Crystal  Symmetry  Functional  Remark  top zone-centre optical mode [1/cm]
Cd3IrO6  P21/c  ML-r²SCAN  without LO-TO splitting  702
Cs₃Li₃Fe₃(PO₄)₄  R3̄, #148  ML-r2SCAN+U  without LO-TO splitting  1127
Sr2CaP36Ru12  C2  ML-r²SCAN  without LO-TO splitting  500
K₂P₃  Fmmm, #69  ML-r2SCAN+rVV10  without LO-TO splitting  519
MnP₂S₆  R3, #146  ML-r2SCAN+rVV10  without LO-TO splitting  579
AgGa₂VO₆  C2/c, #15  ML-r²SCAN  without LO-TO splitting  931
NiReF₆  R3̄, #148  ML-r2SCAN+U  without LO-TO splitting  655
Ra₆Hf₅TaO₁₇N  Pmmm, #47  ML-r²SCAN  without LO-TO splitting  821
Ba7CaPt2O12  R32  ML-r²SCAN  without LO-TO splitting  556
Sr₂ZrTi₂O₈  P1, #1  ML-r2SCAN+rVV10  without LO-TO splitting  820
MnGaCr₄Mg₈  F4̄3m, #216  ML-r²SCAN  without LO-TO splitting  313
Sr₂SnTe₂Se₂  P2₁/m, #11  ML-r2SCAN+rVV10  without LO-TO splitting  237
BiSc₃S₆  P2₁/m, #11  ML-r²SCAN  without LO-TO splitting  367
LiLaSe2  R-3m  ML-HSE06  without LO-TO splitting  237
Sr₄(AlH₄)(NH₂)₃  I2₁3, #199  ML-r²SCAN  without LO-TO splitting  2947
CaAl₂GeO₄(OH)₄  P3₁21, #152  ML-r²SCAN  without LO-TO splitting  3613
KSrNb2F12  R-3m  ML-r²SCAN  without LO-TO splitting  639
MgZn2Te3  Cmc21  ML-HSEsol  without LO-TO splitting  259
K₃GeAsSe₄  Cmmm, #65  ML-r2SCAN+rVV10  without LO-TO splitting  295
Cu8FeAl15O32  C2/m  ML-r2SCAN+U  without LO-TO splitting  801
Zr₄As₂O₁₃  C2, #5  ML-r²SCAN  without LO-TO splitting  882
Cd₃In₂S₆  R3, #146  ML-r²SCAN  without LO-TO splitting  332
Ca₄YO₄N  I4/m, #87  ML-r²SCAN  without LO-TO splitting  495
Li₃Ga₂  R3̄m, #166  ML-r²SCAN  without LO-TO splitting  400
La₆Sc₂Al₆Fe₆Te₉S₁₈  P1̄, #2  ML-r2SCAN+rVV10  without LO-TO splitting  475
SrGa₂As₂O  P6₃mc, #186  ML-r2SCANh  without LO-TO splitting  658
Na₆PS₅I  Cc, #9  ML-r²SCAN  without LO-TO splitting  532
LiCrTeS₄  Imma, #74  ML-r²SCAN  without LO-TO splitting  373
FeCaMg₂F₈  I4̄, #82  ML-r²SCAN  without LO-TO splitting  521
Ba₇W₄O₁₉  C2/m, #12  ML-r2SCANh  without LO-TO splitting  891
BaPdSeO₆  P312, #149  ML-r2SCANh  without LO-TO splitting  697
double perovskite barium dysprosium niobate  -  ML-r²SCAN  without LO-TO splitting  815